ML-r2SCAN+rVV10 gives the ML Bi2Te3/Sb(0001) interface a unrelaxed work of separation of 0.29 J/m².
ML-r2SCAN predicts that YHf8Ti2InPt4 in P-4m2 has a plasma frequency of 2.42 eV.
ML-r2SCAN+rVV10 gives TiSi3Te3O9 in P21212, no. 18 a formation energy of -2.34 eV per atom.
ML-r2SCAN+rVV10 with HSE06 band edges gives the hexagonal Mo2GaC(10-10)/orthorhombic AlInN2(010) [wurtzite (10-10)] interface (remark: this method failed a lab check) an electron barrier of 0.52 eV.
ML-r2SCAN predicts that BaGeC in R-3m, no. 166 has a predicted band gap of 0.00 eV.
ML-r2SCAN gives MgRh4In3 in I4/mmm, no. 139 a predicted band gap of 0.00 eV.
ML-HSE06+SOC gives the AlN/In0.0625Al0.375Ga0.5625N interface on a (10−10) Mg0.3125Zn0.6875O substrate (remark: this method failed a lab check) a hole barrier from the first layer into the second of -0.41 eV.
ML-RPBE predicts that the (10-10) PdP surface in P63/mmc, no. 194 has an adsorption energy of H by RPBE of -0.16 eV.
ML-r2SCAN gives the (13-1) surface of LaAlZn20Ni4Pd6 in Cm a surface energy of 1.26 J/m².
ML-r2SCAN gives PtP8O8 in Fm-3m a shear modulus of 12.0 GPa.
ML-r2SCAN with HSE06 band edges predicts that a film of TiGa3 on Si(110) (remark: this method failed a lab check) has an electron barrier of 0.44 eV.
ML-r2SCAN+rVV10 predicts that Ca2ZnBi2 in Cmc21, no. 36 (remark: without LO-TO splitting) has a highest zone-center phonon of 219 cm⁻¹.
ML-GW (G0W0 from r2SCAN) gives Ag2GaBiS4 in I-4, no. 82 a predicted band gap of 1.79 eV.
ML-r2SCAN predicts that the (1 0 -1) In3B3As2O12 surface in C2, no. 5 has an ionization energy of 6.58 eV.
ML-r2SCAN+rVV10 with HSE06 band edges predicts that an orthorhombic Sb2S3(100)/tetragonal SnO2(110) heterostructure has a valence offset (film less substrate) of 2.38 eV.
ML-r2SCAN+rVV10 and HSE06 gives Dy2Ti2CuO8 in C2/c, no. 15 a static dielectric constant of 20.6.